Surrogate-model predictions

* rhombohedral Y₂C(0001) on tetragonal TiGa₃(001): estimated r²SCAN+rVV10 work of separation 2.73 J/m²
* P-31c Ti6O(0001) on I4/mmm In(101): estimated r²SCAN+rVV10 work of separation 2.76 J/m²
* β-Zr₂N₂S(0001) on orthorhombic AgCu₂PS₄(010): estimated r²SCAN+rVV10 work of separation 1.03 J/m²
* orthorhombic YGe(010) on tetragonal Ti₂N(111): estimated r²SCAN+rVV10 work of separation 2.94 J/m²
* La(001)/C(001) (diamond type): estimated r²SCAN+rVV10 (remark: this method failed its lab check) work of separation 3 J/m²
* Cu3Au(111) on Al-ended Ti2AlC(0001) (211 MAX structure): estimated r²SCAN+rVV10 (remark: this method has passed no lab check, and failed one on pairs that react) work of separation 3.07 J/m²
* I4/mcm Ni2B(110) on I222 Ag2BaSnSe4(010): estimated r²SCAN+rVV10 (remark: this method failed a lab check: work of separation) work of separation 2.05 J/m²
* trigonal Sc₂C(0001) on cubic ZnSe(110): estimated r²SCAN+rVV10 (remark: this method failed a lab check: work of separation) work of separation 2.08 J/m²
* MAX-phase Ti₂AlN(0001) on hexagonal NiAs(10-11): estimated r²SCAN+rVV10 work of separation 4.49 J/m²
* bcc Ta(110) on fcc Ni(111): estimated r²SCAN+rVV10 work of separation 5.22 J/m²
* P-6m2 NbN(10-10) on R-3m RbHoSe2(10-14): estimated r²SCAN+rVV10 (remark: this method failed a lab check: work of separation) work of separation 0.56 J/m²
* Cmcm YSi(001) on P6/mmm LaCu2(10-10): estimated r²SCAN+rVV10 work of separation 2.84 J/m²